# ML estimates

## AcBiOS₂ (P4/nmm, no. 129), 300 K
ML-r2SCAN+rVV10 results
isotopically pure lattice thermal conductivity: 3.5 W/(m K)